Machine-learning estimates, not calculations

MgO [Fm-3m], F in place of one O atom paired with Te at an O site by ML-HSE06 → energy released by the reaction F_O(+1) + Te_O(+3) → F_O–Te_O(+4) -0.69 eV
β-Si3N4, one Y atom in place of a host Si atom and the Hf-on-Si substitution side by side by ML-estimated HSE06 → binding energy evaluated at the conduction band's bottom -0.96 eV
cubic Y2O3 [Ia-3], Li on Y's site next to interstitial Ni by ML-predicted HSE06 → binding energy for Li_Y(0) + Ni_i(+2) → Li_Y–Ni_i(+2) 1.94 eV
wurtzite BeO, first-neighbour pair formed by the C-on-O substitution and the F-on-O substitution by ML-estimated HSE06 → fixed-charge binding energy (q = +4) -1.49 eV